Surrogate-model predictions

Compound, Method, Remark, Result
hexagonal Mg(10-11) on a tetragonal CdGeAs2(100) substrate, estimated r2SCAN+rVV10, this method failed a lab check: work of separation, ideal work of separation (W_sep) 1.28 J/m^2
orthorhombic V6Si5(010) on a tetragonal Gd2BiO2(101) substrate, estimated r2SCAN+rVV10, -, ideal work of separation (W_sep) 2.07 J/m^2
cubic Mo(110) on a cubic ZnTe(100) substrate, estimated r2SCAN+rVV10, this method failed a lab check: work of separation, ideal work of separation (W_sep) 2.12 J/m^2
cubic LuN(100) on a tetragonal Sr2TiO4(001) substrate, estimated r2SCAN+rVV10, -, ideal work of separation (W_sep) 0.78 J/m^2
rhombohedral B6P(10-11) on a monoclinic LuTaO4(010) substrate, estimated r2SCAN+rVV10, -, ideal work of separation (W_sep) 2 J/m^2
orthorhombic Pd3Te2(110) on a tetragonal TiAlN2(110) [rock salt (100)] substrate, estimated r2SCAN+rVV10, -, ideal work of separation (W_sep) 1.28 J/m^2
cubic Cu(111) on a monoclinic BiVO4(11-1) substrate, estimated r2SCAN+rVV10, this method failed a lab check: work of separation, ideal work of separation (W_sep) 0.86 J/m^2
cubic Nb(110) on an orthorhombic BaCO3(100) substrate, estimated r2SCAN+rVV10, this method failed a lab check: work of separation, ideal work of separation (W_sep) 0.99 J/m^2
hexagonal Zr(0001) on a cubic ScAl3(111) substrate, estimated r2SCAN+rVV10, -, ideal work of separation (W_sep) 3.15 J/m^2
cubic YbIn(110) on a rhombohedral La4Ti3O12(10-14) substrate, estimated r2SCAN+rVV10, this method failed a lab check: work of separation, ideal work of separation (W_sep) 1.52 J/m^2
R-3c Zr3O(10-11) on P63/mmc Ti2GaC(0001), estimated r2SCAN+rVV10, -, ideal work of separation (W_sep) 3.01 J/m^2
cubic YbHg(100) on a cubic Nb(100) substrate, estimated r2SCAN+rVV10, -, ideal work of separation (W_sep) 2.66 J/m^2
orthorhombic Co2Si(101) on a trigonal CaMg2Sb2(0001) substrate, estimated r2SCAN+rVV10, this method failed a lab check: work of separation, ideal work of separation (W_sep) 1.91 J/m^2
hexagonal Pd2Si(11-21) on a monoclinic MoO2(10-1) substrate, estimated r2SCAN+rVV10, -, ideal work of separation (W_sep) 1.6 J/m^2
Y(0001) bonded to Zr-terminated orthorhombic perovskite-structured SrZrO3(101), estimated r2SCAN+rVV10, this method failed a lab check: a work of adhesion's change between two substrates, separation work 1.73 J/m^2
cubic SrSe(100) on an orthorhombic GeAsSe(001) substrate, estimated r2SCAN+rVV10, -, ideal work of separation (W_sep) 0.29 J/m^2
monoclinic MoTe2(001) on a cubic NbO(110) substrate, estimated r2SCAN+rVV10, -, ideal work of separation (W_sep) 0.77 J/m^2
hexagonal La(0001) on a cubic TiIr3(111) substrate, estimated r2SCAN+rVV10, -, ideal work of separation (W_sep) 3.74 J/m^2
P63/mmc Lu(0001) on P-3m1 CaMg2N2(10-11), estimated r2SCAN+rVV10, this method failed a lab check: work of separation, ideal work of separation (W_sep) 1.5 J/m^2
P63/mmc Re(0001) on Fd-3m ZnAl2S4(110), estimated r2SCAN+rVV10, this method failed a lab check: work of separation, ideal work of separation (W_sep) 1.68 J/m^2
cubic Ag(110) on a cubic NiAl(110) substrate, estimated r2SCAN+rVV10, -, ideal work of separation (W_sep) 2.52 J/m^2
tetragonal CrO2(101) on a hexagonal Ti2AlN(0001) substrate, estimated r2SCAN+rVV10, -, ideal work of separation (W_sep) 5.91 J/m^2
Ag(111) bonded to anti-rutile-structured Ti2N(110), estimated r2SCAN+rVV10, "this method has passed no lab check, and failed one on pairs that react", separation work 2.44 J/m^2
cubic ZrN(100) on a rhombohedral BaTiF6(11-20) substrate, estimated r2SCAN+rVV10, this method failed a lab check: work of separation, ideal work of separation (W_sep) 1.29 J/m^2
hexagonal MoC(10-10) on a tetragonal Nb5Se4(110) substrate, estimated r2SCAN+rVV10, -, ideal work of separation (W_sep) 2.09 J/m^2
Pm-3m PaIr3(110) on P6/mmm MgB2(10-10), estimated r2SCAN+rVV10, -, ideal work of separation (W_sep) 4.71 J/m^2
tetragonal Nb3Si(110) on a TaN(10-10) [P-62m] substrate, estimated r2SCAN+rVV10, -, ideal work of separation (W_sep) 5.35 J/m^2
trigonal Ta2C(10-10) on a hexagonal InN(10-10) substrate, estimated r2SCAN+rVV10, this method failed a lab check: work of separation, ideal work of separation (W_sep) 3.81 J/m^2
P63/mmc MoSe2(0001) on R-3m Al4C3(0001), estimated r2SCAN+rVV10, -, ideal work of separation (W_sep) 0.59 J/m^2
Pnma IrSi(101) on R-3m Bi4Se3(0001), estimated r2SCAN+rVV10, -, ideal work of separation (W_sep) 0.97 J/m^2
Fm-3m LaTe(100) on P-3m1 SnS2(0001), estimated r2SCAN+rVV10, this method failed a lab check: work of separation, ideal work of separation (W_sep) 1.6 J/m^2
cubic LiTl(100) on a tetragonal Ag2BaGeS4(001) substrate, estimated r2SCAN+rVV10, this method failed a lab check: work of separation, ideal work of separation (W_sep) 0.94 J/m^2